ML estimates for known or invented materials:

ML-r2SCAN+rVV10 predicts that NbLiO$_{2}$ (space group P6$_{3}$/mmc, #194) has an isotopically pure average lattice thermal conductivity at 300 K (r2SCAN, BTE) of 22.7 W/(m K).

ML-r2SCAN predicts that ZnCuO$_{2}$(10$\bar{1}$) surface (space group P2$_{1}$/c, #14) has a surface formation energy of 1.06 J/m2.

ML-r2SCAN+rVV10 gives C$_{17}$H$_{14}$O$_{5}$S (space group P$\bar{1}$, #2) a bulk elastic modulus of 13.1 GPa.

ML-r2SCAN predicts that Sn$_{3}$In$_{3}$Mg$_{8}$ (space group P$\bar{3}$1m, #162) has a predicted band gap of 0.00 eV.